Machine-learning estimates, not calculations

Q: What does ML-predicted HSE give for Si on Sc's site next to interstitial Fe in cubic Sc2O3 [Ia-3] (remark: shallow levels aren't counted)?
A: The charge-state transition level (+/2+) referenced to the VBM is 3.65 eV.

Task: estimate the ML-predicted HSE result for the complex formed by a Ga-on-Al substitution and a Mn-on-Al substitution (GaAl–MnAl) in wurtzite AlN [P6_3mc] (remark: shallow levels aren't counted).
Answer: charge-state transition level (0/+) under the CBM 4.27 eV

Q: What does surrogate r²SCAN give for Pd migration by the interstitial mechanism in YOF [R-3m] (rhombohedral, charge 0)?
A: The migration barrier is 1.24 eV.

Q: What does estimated HSE give for the complex formed by an In-on-Si substitution and a Na-on-Si substitution (InSi–NaSi) in β-Si3N4 (remark: shallow levels aren't counted)?
A: The charge-state transition level (−/0) referenced to the VBM is 0.98 eV.

Task: estimate the estimated HSE result for the complex formed by a Cl-on-S substitution and an interstitial N atom (Cl_S–N_i) in 2H-MoS2 (remark: shallow levels aren't counted).
Answer: charge-state transition level (−/0) referenced to the VBM 1.37 eV

Task: estimate the ML-estimated HSE result for the complex formed by a B-on-Ti substitution and a Be-on-Ti substitution (BTi–BeTi) in anatase (TiO2).
Answer: pair binding energy (positive if bound) for B_Ti^0 + Be_Ti^+ → (B_Ti-Be_Ti)^+ 1.07 eV

Task: estimate the surrogate HSE result for the complex formed by a Ge-on-Zr substitution and a Li-on-Zr substitution (GeZr–LiZr) in monoclinic ZrO2.
Answer: pair binding energy (positive if bound) for Fermi level at the conduction band minimum -0.63 eV

Task: estimate the ML-predicted r²SCAN result for Ge_i diffusion in zircon-type ZrSiO4 (charge state +4).
Answer: migration barrier 1.04 eV

Q: What does ML-predicted HSE give for the complex formed by a Cl-on-C substitution and a Ru-on-C substitution (ClC–RuC) in 4H-SiC (remark: shallow levels aren't counted)?
A: The charge-state transition level (−/0) referenced to the VBM is 2.67 eV.

Task: estimate the surrogate HSE result for the complex formed by a N-on-As substitution and a Nb-on-Ga substitution (NAs–NbGa) in cubic GaAs (remark: shallow levels aren't counted).
Answer: charge-state transition level (0/+) referenced to the VBM 0.44 eV

Task: estimate the estimated HSE result for the complex formed by a C-on-O substitution and a N-on-O substitution (CO–NO) in hexagonal La2O3.
Answer: pair binding energy (positive if bound) for C_O^2+ + N_O^- → (C_O-N_O)^+ 2.04 eV

Task: estimate the surrogate HSE result for the complex formed by a C-on-Ca substitution and a Mo-on-Ca substitution (CCa–MoCa) in cubic CaF2 (remark: shallow levels aren't counted).
Answer: charge-state transition level (+/3+) referenced to the VBM 4.57 eV